Calculated results with some random noise added

{"formula": "Hf0.5Zr0.5O2 in hafnia's polar orthorhombic form, with Hf and Zr in alternate (001) planes", "case": "Al_Hf-W_Hf pair", "xc": "approximate HSE06", "-1/-2 level relative to the VBM [eV]": 4.85}
{"formula": "monoclinic ZrO2", "case": "Ti on Zr's site next to Y on Zr's site", "xc": "approximate HSE06", "remark": "the host may rearrange around Ti_Zr–Y_Zr(+1)", "transition level above valence band (+1/0) [eV]": -0.11}
{"formula": "monoclinic Ga2O3", "case": "Cl in place of one O atom paired with a Zr_Ga substitution", "xc": "approximate HSE06", "remark": "the host may rearrange around Cl_O–Zr_Ga(0); at or just beyond a band edge in HSE06", "transition level above valence band (+2/0) [eV]": 4.59}
{"formula": "bixbyite In2O3", "case": "nearest-neighbor pair of Mo in place of one In atom and C replacing an O atom", "xc": "approximate HSE06", "remark": "C_O–Mo_In(+6) has rearranged away from the named sites; C_O–Mo_In(+6) may not be converged; the host may rearrange around C_O–Mo_In(+6); a level of C_O–Mo_In may be missing", "(+6/+3) level measured from the valence band maximum [eV]": 1.11}
{"formula": "bixbyite Y2O3", "case": "Ge on Y's site", "xc": "approximate HSE06", "transition level above valence band (+1/-1) [eV]": 3.79}
{"formula": "4H-SiC", "case": "single Be atom replacing Si directly beside substitutional Be on the Si site", "xc": "approximate HSE06", "remark": "Be_Si–Be_Si(-4) may not be converged; Be_Si–Be_Si can rearrange into a lower defect", "ε(-3/-4) − E_V [eV]": 2.25}
{"formula": "zinc-blende CdTe", "case": "empty Cd lattice site paired with P occupying one Te site at nearest-neighbour distance", "xc": "approximate HSE06", "remark": "the host may rearrange around P_Te–v_Cd(+1); the host may rearrange around P_Te–v_Cd(-1); P_Te–v_Cd can rearrange into a lower defect", "+1/-1 level, VBM-referenced [eV]": 0.82}
{"formula": "ZnTe", "sg": "F-43m", "case": "first-neighbour pair formed by Al occupying one Zn site and a single Te vacancy", "xc": "approximate HSE06", "remark": "Al_Zn–v_Te can rearrange into a lower defect", "transition level above valence band (+3/+1) [eV]": 0.45}